Machine-learning estimates, not calculations

compound & method & interfacial work of separation [J m⁻²] \\
\hline
F$\bar{4}$3m ZnS(100)/R$\bar{3}$c InF$_3$(10$\bar{1}$4) & ML-predicted r2SCAN+rVV10 & 1.69 \\